Estimates for ideal, clean interfaces

| Compound | Functional | Remark | Result |
|---|---|---|---|
| Fe3Al2Si4(010) grown on Ti5Si3(10-10) | surrogate r2SCAN+rVV10 | - | interface separation energy 3.62 J/m² |
| BeTe(110) grown on ZnSiAs2(101) | surrogate r2SCAN+rVV10 | - | interface separation energy 0.57 J/m² |
| YN(100) grown on Ag2BaSnS4(001) | surrogate r2SCAN+rVV10 | - | interface separation energy 0.74 J/m² |
| GaSb(100) grown on BeSe(110) | surrogate r2SCAN+rVV10 | - | interface separation energy 0.27 J/m² |
| I-42d AgInSe2(101) on Fm-3m Ar(111) | surrogate r2SCAN+rVV10 | - | interface separation energy 0.15 J/m² |
| Pd3Te2(110) grown on ZrTe5(010) | surrogate r2SCAN+rVV10 | - | interface separation energy 0.62 J/m² |
| TiAl(101) on Y2SiO5(−111) (X2 oxyorthosilicate structure) | surrogate r2SCAN+rVV10 | this method failed a lab check: a work of adhesion's change between two substrates | work of interfacial separation per unit area 1.47 J/m² |
| LaPt2(110) grown on LiO(10-12) | surrogate r2SCAN+rVV10 | this method failed a lab check: work of separation | interface separation energy 3.58 J/m² |
| NiAl(110) grown on NbAu2(11-20) | surrogate r2SCAN+rVV10 | - | interface separation energy 3.7 J/m² |
| ScPtSb(110) grown on InSb(110) | surrogate r2SCAN+rVV10 | - | interface separation energy 1.69 J/m² |
| P4/mmm MnAl(201) on Cmcm Fe3Al2Si4(010) | surrogate r2SCAN+rVV10 | - | interface separation energy 3.26 J/m² |
| NbGa3(112) grown on WO3(001) | surrogate r2SCAN+rVV10 | this method failed a lab check: work of separation | interface separation energy 1.31 J/m² |
| YMg(110) grown on Mg2Si(111) | surrogate r2SCAN+rVV10 | this method failed a lab check: work of separation | interface separation energy 1.34 J/m² |
| interface between Pt(001) and TaN(110) (rock salt type) | surrogate r2SCAN+rVV10 | this method has passed no lab check, and failed one on pairs that react | work of interfacial separation per unit area 4.5 J/m² |
| Ta2AlC(0001) grown on MgB2(10-11) | surrogate r2SCAN+rVV10 | - | interface separation energy 4.2 J/m² |
| Cu2CdGeTe4(110) grown on Y3TaO7(100) | surrogate r2SCAN+rVV10 | - | interface separation energy 0.61 J/m² |
| ScAl3(100) grown on VP(10-10) | surrogate r2SCAN+rVV10 | - | interface separation energy 2.3 J/m² |
| ScB12(110) grown on ZrW2(110) | surrogate r2SCAN+rVV10 | - | interface separation energy 6.55 J/m² |
| P6/mmm BaAg5(11-21) on I-4 ZnGa2S4(100) | surrogate r2SCAN+rVV10 | this method failed a lab check: work of separation | interface separation energy 0.98 J/m² |
| Pd4Se(001) grown on Ta5N6(10-10) | surrogate r2SCAN+rVV10 | - | interface separation energy 3.95 J/m² |
| Pm-3m YZn(111) on Cmcm Zr3AlN(001) | surrogate r2SCAN+rVV10 | - | interface separation energy 2.64 J/m² |
| Pd2Si(0001) grown on YH2(111) | surrogate r2SCAN+rVV10 | - | interface separation energy 2.63 J/m² |
| I4/mcm W2B(101) on Pnma Ru2Si(100) | surrogate r2SCAN+rVV10 | - | interface separation energy 6.12 J/m² |
| P21/c HfO2(10-1) on I4/mmm Ba2ZnN2(001) | surrogate r2SCAN+rVV10 | - | interface separation energy 1.51 J/m² |